Machine-learning estimates for materials that may not exist.

With ML-DFT-r2SCAN, we obtain for Zr6O5As in C2/m a bulk resistivity at room temperature of 97 μΩ cm.
Calculations on SO3 (sulfur(VI) oxide) in Imm2 with ML-DFT-r2SCAN yield a rigidity modulus of 6.2 GPa.
With ML-r2SCAN+rVV10, we obtain for monolayer MoSSe (Se side down) on graphite an unrelaxed W_sep of 0.33 J m⁻².
With ML-DFT-r2SCAN, we obtain for Ca3Ta2Al10Ga3Ir3 in P-3m1 a Drude plasma frequency of 2.93 eV.
With ML-r2SCAN+rVV10, we obtain for SnNaIr4Al2Pt4 in Pmma a compression modulus of 182 GPa.
Calculations on SiNH glass (atomic ratio Si:N:H = 40:37:23, mass density 2.564 g cm⁻³) with ML-r2SCAN+rVV10 (remark: a learned potential made the glass) yield an E-modulus of 162 GPa.
With an ML model of a dielectric-dependent hybrid + SOC, we obtain for the PbSnO3/SrTiO3 heterojunction, strained to LaInO3 (001) (remark: this method failed a lab check) a valence band step from SrTiO3 to PbSnO3 of 0.08 eV.
With an ML model of a dielectric-dependent hybrid + SOC, we obtain for the BiScO3/SrZrxSn1−xO3 (x = 0.75) heterojunction, strained to PbSnO3 (001) (remark: this method failed a lab check) a valence band step from SrZr0.75Sn0.25O3 to BiScO3 of 1.27 eV.
Calculations on Si0.47Al0.4P0.13Ox glass with ML-r2SCAN+rVV10 (remark: a learned potential made the glass) yield an energy of formation ΔEf of -2.95 eV atom⁻¹.
With ML-DFT-r2SCAN, we obtain for GaPt2Mg2 in Immm an estimated E_gap of 0.00 eV.
With ML-DFT-r2SCAN, we obtain for NiLa2Ge in R3m a compression modulus of 42.6 GPa.
With ML-DFT-r2SCAN, we obtain for Ag3Hf in R-3m an enthalpy of formation of 0.03 eV atom⁻¹.